Machine-learning estimates, not calculations

## ZrO2(001) (tetragonal zirconia structure) covered by Zn(0001)
ML-estimated r²SCAN+rVV10 results
remark: this method failed a lab check: a work of adhesion's change between two substrates
ideal work of separation: 0.48 J/m^2

## GaAs(110) (F-43m) with an Au(100) (Fm-3m) overlayer
ML-estimated r²SCAN+rVV10 results
remark: this method failed a lab check: work of separation
ideal work of separation: 1.41 J/m^2

## CsPbF3(110) (Pm-3m) with a Ta4AlC3(0001) (P6_3/mmc) overlayer
ML-estimated r²SCAN+rVV10 results
remark: this method failed a lab check: work of separation
ideal work of separation: 0.93 J/m^2

## GaAs(111)A (F-43m) with a RuB2(100) (Pmmn) overlayer
ML-estimated r²SCAN+rVV10 results
remark: this method failed a lab check: work of separation
ideal work of separation: 1.59 J/m^2

## Ta2C(0001) (anti-CdI2 type) covered by Al(001)
ML-estimated r²SCAN+rVV10 results
remark: this method has passed no lab check, and failed one on pairs that react
ideal work of separation: 4.41 J/m^2

## Li2SiO3(100) (lithium metasilicate type) covered by Fe(110)
ML-estimated r²SCAN+rVV10 results
remark: this method failed a lab check: a work of adhesion's change between two substrates
ideal work of separation: 0.73 J/m^2

## P63/mmc Zr(0001) on Fm-3m PbTe(100)
ML-estimated r²SCAN+rVV10 results
remark: this method failed a lab check: work of separation
ideal work of separation: 2.3 J/m^2

## ZrS(001) (P4/nmm) with a TaSe3(001) (P2_1/m) overlayer
ML-estimated r²SCAN+rVV10 results
ideal work of separation: 0.58 J/m^2

## TaC(110) (rock salt type) covered by Ce(111)
ML-estimated r²SCAN+rVV10 results
remark: this method has passed no lab check, and failed one on pairs that react
ideal work of separation: 4.55 J/m^2

## BAs(110) (F-43m) with a Ni(100) (Fm-3m) overlayer
ML-estimated r²SCAN+rVV10 results
remark: this method failed a lab check: work of separation
ideal work of separation: 2.96 J/m^2

## BaNiF6(10-10) (R-3m) with a V3Sn(100) (Pm-3n) overlayer
ML-estimated r²SCAN+rVV10 results
remark: this method failed a lab check: work of separation
ideal work of separation: 3.2 J/m^2

## Rb2PtC2(10-10) (P-3m1) with a NdHg(110) (Pm-3m) overlayer
ML-estimated r²SCAN+rVV10 results
remark: this method failed a lab check: work of separation
ideal work of separation: 0.46 J/m^2

## Fm-3m VH2(110) on I4/m Hf5Te4(100)
ML-estimated r²SCAN+rVV10 results
ideal work of separation: 1.02 J/m^2

## BeAl2O4(101) (olivine type) covered by Co(0001)
ML-estimated r²SCAN+rVV10 results
remark: this method failed a lab check: a work of adhesion's change between two substrates
ideal work of separation: 1.38 J/m^2

## RbAlF4(111) (P4/mbm) with a Co2Si(100) (Pnma) overlayer
ML-estimated r²SCAN+rVV10 results
remark: this method failed a lab check: work of separation
ideal work of separation: 0.83 J/m^2

## Si(100) (Fd-3m) with a ThSe(100) (Fm-3m) overlayer
ML-estimated r²SCAN+rVV10 results
remark: this method failed a lab check: work of separation
ideal work of separation: 1.7 J/m^2